Approximate values: calculated results with some random noise added.

Within approximate PBE0, the (+2/+1) charge transition level above the VBM for a Sc–La defect pair (Sc_Hf–La_Zr) in monoclinic ZrHfO₄ (Pc, an ordered alloy) (remark: the host may rearrange around La_Zr–Sc_Hf(+2); the host may rearrange around La_Zr–Sc_Hf(+1)) comes to about 0.86 eV.
With approximate r2SCAN+rVV10 with HSE06 band edges, the valence band step from InVO₄ to Sr₂NBr for the Sr₂NBr(0001)/InVO₄(010) interface is about 4.12 eV.
Method: approximate r²SCAN; property: E_m (3D); structure: vacancy-mediated Au diffusion on the Ir sublattice in cubic Ir (Fm-3m, fcc); value: about 2.65 eV.
This section concerns Siᵢ migration in orthorhombic HfO₂ (Pca2₁, polar orthorhombic, neutral), whose upper bound to the energy barrier for migration in three dimensions in approximate r²SCAN is about 1.60 eV.
Our approximate HSE06 estimate of the E_bind (energy cost of separating the pair) for (Mg_Hf–Cuᵢ)′ formed from Mg_Hf′′ + Cuᵢ• for a Cu–Mg defect pair (Cuᵢ–Mg_Hf) in baddeleyite-type HfO₂ is about 0.86 eV.
For Nᵢ migration in orthorhombic HfO₂ (Pca2₁, polar orthorhombic, -3 charge state) (remark: r2SCAN's barrier changed by -0.35 eV from the smaller supercell to the larger, so it may not be converged in the cell's size), approximate r²SCAN gives the upper bound to the energy barrier for migration in three dimensions as 2.4 eV.
System: the Si/amorphous Zr₀.₅₀Si₀.₅₀ interface (sample 3) with B in place of Si at site 2 of layer 1 (neighboring atoms: 1 Zr and 3 Si); functional: approximate r2SCAN (Ansatz, unrelaxed, k points: 4); n-SBH change: 0.20 eV.
Next is Sn for Si in plane 4 (site 8, with 4 Si as neighbours) at a contact of amorphous Ti0.50Si0.50 on Si, wide sample 9, where approximate r2SCAN (VASP, relaxed) puts the bulk-to-site segregation energy at 0.00 eV.
Checked the approximate r²SCAN energy change on moving from the main interface site to an interstitial site in the bulk of silicon for interstitial Cl at the Si₀.₇₅Ge₀.₂₅/Si(001) interface (1.69×10¹⁴ per cm²) (remark: the alloy is an ordered stand-in) and got 0.03 eV.
We consider a Zn–Te defect pair (Zn_Ga–Te_Sb) in GaSb-I, for which the approximate HSE06 E_bind (energy cost of separating the pair) for neutral defects is 0.65 eV.
Here the E_bind (energy cost of separating the pair) for (Na_Sn–Y_Sn)× formed from Na_Sn′ + Y_Sn• for an Y–Na defect pair (Y_Sn–Na_Sn) in romarchite (SnO) is given by approximate r²SCAN as 0.42 eV.
